# Predictions of a model fitted to DFT

With ML-HSE06+D3, we obtain for Be2Mg13Mo3N16 in P21/m an estimated bandgap energy of 2.82 eV. Calculations on Cd23GePd8Se32 in P-42m with ML-HSEsol yield an estimated bandgap energy of 0.34 eV. Calculations on CsKRb16I6Cl12 in P21/c with ML-HSE06 hybrid DFT yield an estimated bandgap energy of 5.19 eV. With ML-HSE06 hybrid DFT, we obtain for BrCdCl2Rb in P4/mmm an estimated bandgap energy of 2.52 eV. With ML-PBE0, we obtain for CsF6HgSc in P312 an estimated bandgap energy of 6.28 eV. With ML-HSE06 hybrid DFT, we obtain for LiPbCl3 in Cmcm an estimated bandgap energy of 4.60 eV. With ML-HSE06 hybrid DFT, we obtain for Sr2CaHf6Te4O24 in C2/m an estimated bandgap energy of 3.88 eV. With ML-HSE06 hybrid DFT, we obtain for GeMg2N4Sn in Pc an estimated bandgap energy of 3.07 eV. With ML-HSE06 hybrid DFT, we obtain for Ba8La7BiSe16F8 in P2/c an estimated bandgap energy of 2.37 eV. Calculations on AsBa2NiO3Sc in P4/nmm with ML-HSE06 hybrid DFT yield an estimated bandgap energy of 0.00 eV. With ML-HSE06 hybrid DFT, we obtain for Ba2MgH2O2 in I4/mmm an estimated bandgap energy of 3.73 eV. With ML-HSE06 hybrid DFT, we obtain for BaCdGe2U in R-3 an estimated bandgap energy of 0.00 eV. Calculations on F24H26N4O14Zn in P-1 with ML-HSE06 hybrid DFT yield an estimated bandgap energy of 5.09 eV. Calculations on CeK2Li2Se4 in C2/m with ML-HSE06 hybrid DFT yield an estimated bandgap energy of 1.88 eV. Calculations on 12R-Ba4CeMn3O12 with ML-HSE06 hybrid DFT yield an estimated bandgap energy of 3.70 eV. With ML-HSE06 hybrid DFT, we obtain for Mo2Nb2O14W in Cm an estimated bandgap energy of 3.02 eV. Calculations on ZnBe2F6 in Ibam with ML-HSE06 hybrid DFT yield an estimated bandgap energy of 8.42 eV. With ML-HSE06 hybrid DFT, we obtain for BiS3Sc in R3m an estimated bandgap energy of 2.10 eV. With ML-HSE06+D3, we obtain for CuPu2RbS4 in Cmcm an estimated bandgap energy of 1.21 eV. Calculations on Tm3AgSiTe7 in P63 with ML-HSE06 hybrid DFT (remark: 4f levels left out) yield an estimated bandgap energy of 1.40 eV. Calculations on O3SnZn in R3c with ML-HSEsol yield an estimated bandgap energy of 3.17 eV. With ML-HSE06 hybrid DFT, we obtain for Ba12ScGa7O4 in P-62m an estimated bandgap energy of 0.00 eV. With ML-HSE06 hybrid DFT, we obtain for Cu2NaO2PS2 in P4/mmm an estimated bandgap energy of 2.35 eV. With ML-HSE06 hybrid DFT, we obtain for Br5Mo2 in Pmmn an estimated bandgap energy of 2.33 eV.